Task: estimate the ML-r²SCAN+rVV10 result for Ca₃ZrPd₃S₉ in P2₁/c.
Answer: κL (avg., isotopically pure, 300 K, r2SCAN-BTE) 1.32 W/m-K

Task: estimate the ML-DFT-r2SCAN result for Tm₂AlO₆ in C2/c (at 300 K).
Answer: isotope-pure lattice thermal conductivity (LTC) 6.1 W/m-K

Task: estimate the ML-r²SCAN+rVV10 result for ordered Mg₀.₈Zn₀.₂S in C2/m.
Answer: κL (avg., isotopically pure, 300 K, r2SCAN-BTE) 4.7 W/m-K

Task: estimate the ML-DFT-r2SCAN result for Sr3(AlO3)P in P63/mmc (at 300 K).
Answer: isotope-pure lattice thermal conductivity (LTC) 3.6 W/m-K

Task: estimate the ML-r²SCAN+U result for Be2MnO3 in Cc (at 300 K).
Answer: isotope-pure lattice thermal conductivity (LTC) 25.3 W/m-K

Q: What does ML-DFT-r2SCAN give for MgSi₂B₁₂ in Cmme (at 300 K)?
A: The isotope-pure lattice thermal conductivity (LTC) is 28.2 W/m-K.

Task: estimate the ML-DFT-r2SCAN result for Fe₂GeS₄ in I-4 (at 300 K).
Answer: isotope-pure lattice thermal conductivity (LTC) 8.5 W/m-K

Q: What does ML-DFT-r2SCAN give for Ca2InGaO5 in Ima2 (at 300 K)?
A: The isotope-pure lattice thermal conductivity (LTC) is 3.5 W/m-K.

Q: What does ML-r²SCAN+rVV10 give for K₅SnAs₂P in P2₁/c (temperature: 300)?
A: The κL (avg., isotopically pure, 300 K, r2SCAN-BTE) is 0.50 W/m-K.

Q: What does ML-r²SCAN+U give for V₄SiO₆ in Pnma (at 300 K)?
A: The isotope-pure lattice thermal conductivity (LTC) is 16.9 W/m-K.

Q: What does ML-r²SCAN+rVV10 give for MnGeO3 in Pnma (at 300 K)?
A: The isotope-pure lattice thermal conductivity (LTC) is 6.9 W/m-K.

Q: What does ML-DFT-r2SCAN give for Ba₄VGe₁₁O₁₈ in P-62c?
A: The κL (avg., isotopically pure, 300 K, r2SCAN-BTE) is 2.45 W/m-K.

Q: What does ML-DFT-r2SCAN give for Rb₃LiAg₄TeS₃ in Fddd (at 300 K)?
A: The isotope-pure lattice thermal conductivity (LTC) is 0.43 W/m-K.

Q: What does ML-DFT-r2SCAN give for Ca5In2S8 in P-3m1?
A: The κL (avg., isotopically pure, 300 K, r2SCAN-BTE) is 5.2 W/m-K.

Task: estimate the ML-DFT-r2SCAN result for La₇YO₁₂ in I2₁2₁2₁ (at 300 K).
Answer: isotope-pure lattice thermal conductivity (LTC) 5.6 W/m-K

Task: estimate the ML-DFT-r2SCAN result for KBeCuGeS₄ in P1.
Answer: κL (avg., isotopically pure, 300 K, r2SCAN-BTE) 1.87 W/m-K